{"formula": "monoclinic CaLaPd2Ga2", "sg": "P2/c", "xc": "ML-r²SCAN", "hyperbolic bandwidth [eV]": 0.000}